TlFeCl4 (space group Pnna); ML-HSE06; ε∞ 3.44
Sc2GeS4 (space group Pnma); ML-r2SCAN; r2SCAN high-frequency relative permittivity 8.6
MgIn2O4 (space group Cmcm); ML-r2SCAN; r2SCAN high-frequency relative permittivity 4.19
C21H14ClNO (space group P-1); ML-r2SCAN; r2SCAN high-frequency relative permittivity 3.22
BiTeO4 (space group Cc); ML-r2SCAN; ε∞ 5.22
Cs4HgS2 (space group R-3m); ML-r2SCAN and r2SCAN+rVV10; ε∞ 3.68
NaFePO4 (space group Pnma); ML-HSE06, on the structure from r2SCAN+U; ε∞ 2.80
SnGe4O9 (space group C2); ML-HSE06; ε∞ 3.59
ordered Ba0.2Ca0.8O (space group C2/m); ML-HSE06; ε∞ 3.47
SrMg2N2 (space group P-3m1); ML-HSE06, on the structure from r2SCAN; HSE06 electronic dielectric constant 5.08
BeTi16V7O40 (space group P1); ML-HSE06; ε∞ 6.27
ordered Cs0.5Rb0.5Au (space group R-3m); ML-r2SCAN; ε∞ 4.78